Al4ON in P-3m1 by ML-r2SCAN meta-GGA => plasma energy in r2SCAN 5.4 eV
tetragonal Y₈CrMo₇N₂₄ in P-42m by ML-r2SCAN meta-GGA => static dielectric constant 25
CaF₂ (111) on top of CuGaS₂ (101) by ML-r2SCAN+rVV10 (remark: this method failed a lab check) => work of separation 0.4 J/m²
orthorhombic Li₅GaS₄ in Pmn2₁, neutral sulfur vacancy defect, S-rich by ML-HSE06 hybrid DFT => formation energy 3.3 eV
orthorhombic MnGaB(100) slab in Pnma by ML-r2SCAN meta-GGA => work function 4.4 eV
ThI3Cl in C2/m by ML-r2SCAN+rVV10 => hole mass 1.4 m_e
amorphous SiTiTaON (30.2 at.% Si, 2.7 at.% Ti, 1.4 at.% Ta, 58.5 at.% O and 7.2 at.% N) by ML-r2SCAN meta-GGA (remark: a learned potential made the glass) => formation energy -2.7 eV/atom
LaNbO₄ (010)/AgAlS₂ (101) interface by ML-r2SCAN+rVV10 with HSE06 band edges => valence offset (film less substrate) -2.4 eV
cubic Na₂NiH₆ in Fm-3m by ML-r2SCAN meta-GGA => electron effective mass 0.5 m_e
Sb–c-BN (001) interface by ML-r2SCAN with HSE06 band edges (remark: this method failed a lab check) => electron barrier 3.1 eV
MnTe (10-12)/AlF₃ (01-12) interface by ML-r2SCAN+rVV10 with HSE06 band edges => valence offset (film less substrate) 7.0 eV
AlF₃ (01-12)/PbS (111) interface by ML-r2SCAN+rVV10 with HSE06 band edges => valence offset (film less substrate) -7.2 eV
film of Al (100) on Bi₂MoO₆ (100) by ML-r2SCAN+rVV10 with HSE06 band edges (remark: this method failed a lab check) => electron barrier 0.1 eV
tetragonal CuAl₃P₂Te₂ in P-4m2, aluminum on the copper site by ML-r2SCAN+rVV10 with HSE06 band edges (remark: further charges may be stable) => transition level above valence band (+1/0) 1.1 eV
orthorhombic MgSe (magnesium selenide) in Cmcm by ML-r2SCAN+D4 => mean lattice thermal conductivity with one isotope of each element at 300 K by the Boltzmann equation in r2SCAN 4 W/(m K)
hexagonal RbCa(CO₃)F (rubidium calcium carbonate fluoride) in P-6m2 by ML-r2SCAN meta-GGA => electronic permittivity 2.3